Approximate values from a learned model for materials that may not exist.

ML-r2SCAN+D3 run on a-S0.72Ge0.17Se0.11 (remark: a learned potential made the glass) finished: per-atom formation energy = -0.10 eV/atom
ML-DFT-r2SCAN run on a-Si0.51Mg0.34Ta0.15Ox (remark: a learned potential made the glass) finished: per-atom formation energy = -2.92 eV/atom
ML-DFT-r2SCAN run on amorphous silicon yttrium scandium oxynitride (Si0.61Y0.21Sc0.18O1.247N0.372) (remark: a learned potential made the glass) finished: per-atom formation energy = -2.77 eV/atom
ML-DFT-r2SCAN run on amorphous Ge62Ta38 oxynitride with 40% N (remark: a learned potential made the glass) finished: per-atom formation energy = -1.72 eV/atom
ML-r2SCAN+D3 run on Ga0.85Ge0.15 metallic glass (remark: a learned potential made the glass) finished: per-atom formation energy = -0.53 eV/atom
ML-DFT-r2SCAN run on a-Si0.8Sc0.13Mg0.07Ox (remark: a learned potential made the glass) finished: per-atom formation energy = -3.00 eV/atom
ML-DFT-r2SCAN run on amorphous aluminum gallium oxynitride (Al0.75Ga0.25O1.348N0.101) (remark: a learned potential made the glass) finished: per-atom formation energy = -2.75 eV/atom
ML-DFT-r2SCAN run on amorphous Si94Sr6 oxynitride with 28% N (remark: a learned potential made the glass) finished: per-atom formation energy = -2.32 eV/atom
ML-DFT-r2SCAN run on amorphous Sc69Ta31 oxide (remark: a learned potential made the glass) finished: per-atom formation energy = -3.25 eV/atom
ML-r2SCAN+D3 run on amorphous Si17S46Te37 (remark: a learned potential made the glass) finished: per-atom formation energy = -0.25 eV/atom
ML-DFT-r2SCAN run on amorphous Ni50Ta34La16 oxide (remark: a learned potential made the glass) finished: per-atom formation energy = -2.72 eV/atom
ML-DFT-r2SCAN run on a-Mg0.52Si0.48Ox (remark: a learned potential made the glass) finished: per-atom formation energy = -2.93 eV/atom
ML-DFT-r2SCAN run on a-Si0.67Ti0.25Al0.08Ox (remark: a learned potential made the glass) finished: per-atom formation energy = -2.96 eV/atom
ML-DFT-r2SCAN run on amorphous silicon aluminum lanthanum oxynitride (Si0.63Al0.29La0.08O1.146N0.446) (remark: a learned potential made the glass) finished: per-atom formation energy = -2.45 eV/atom
ML-DFT-r2SCAN run on amorphous silicon titanium oxide (Ti/(Si+Ti) = 0.17) (remark: a learned potential made the glass) finished: per-atom formation energy = -2.94 eV/atom
ML-DFT-r2SCAN run on amorphous Si73La20Y7 oxynitride with 22% N (remark: a learned potential made the glass) finished: per-atom formation energy = -2.68 eV/atom
ML-r2SCAN+D3 run on a-S0.86Ge0.14 (remark: a learned potential made the glass) finished: per-atom formation energy = -0.07 eV/atom
ML-r2SCAN+D3 run on a-S0.53As0.39Cs0.08 (remark: a learned potential made the glass) finished: per-atom formation energy = -0.20 eV/atom
ML-DFT-r2SCAN run on a-Ta0.72Sc0.2Y0.08Ox (remark: a learned potential made the glass) finished: per-atom formation energy = -3.03 eV/atom
ML-DFT-r2SCAN run on a-La0.55Al0.23Si0.22Ox (remark: a learned potential made the glass) finished: per-atom formation energy = -3.45 eV/atom
ML-DFT-r2SCAN run on a-Ta0.38Al0.33La0.23Te0.06Ox (remark: a learned potential made the glass) finished: per-atom formation energy = -3.13 eV/atom
ML-DFT-r2SCAN run on amorphous La58Si42 oxynitride with 7% N (remark: a learned potential made the glass) finished: per-atom formation energy = -3.29 eV/atom
ML-DFT-r2SCAN run on amorphous Si44Al29Y27 oxynitride with 6% N (remark: a learned potential made the glass) finished: per-atom formation energy = -3.09 eV/atom
ML-DFT-r2SCAN run on amorphous Al74Ta16Si10 oxide (remark: a learned potential made the glass) finished: per-atom formation energy = -3.07 eV/atom
ML-DFT-r2SCAN run on amorphous Al34Si32Mg25Ti9 oxynitride with 40% N (remark: a learned potential made the glass) finished: per-atom formation energy = -2.23 eV/atom
ML-DFT-r2SCAN run on amorphous Te50Sr30Y20 oxide (remark: a learned potential made the glass) finished: per-atom formation energy = -2.30 eV/atom
ML-r2SCAN+D3 run on a-Te0.88S0.05Ge0.04Sb0.03 (remark: a learned potential made the glass) finished: per-atom formation energy = 0.09 eV/atom
ML-DFT-r2SCAN run on amorphous Te64Al36 oxide (remark: a learned potential made the glass) finished: per-atom formation energy = -1.99 eV/atom
ML-DFT-r2SCAN run on amorphous silicon lanthanum tantalum oxynitride (Si0.69La0.16Ta0.15O1.147N0.565) (remark: a learned potential made the glass) finished: per-atom formation energy = -2.36 eV/atom
ML-r2SCAN+D3 run on amorphous Ga24Si12Se64 (remark: a learned potential made the glass) finished: per-atom formation energy = -0.49 eV/atom
ML-r2SCAN+D3 run on a-Ga0.31Ge0.27S0.24Te0.18 (remark: a learned potential made the glass) finished: per-atom formation energy = -0.29 eV/atom
ML-DFT-r2SCAN run on a-Si0.81Mg0.1Ti0.09Ox (remark: a learned potential made the glass) finished: per-atom formation energy = -2.93 eV/atom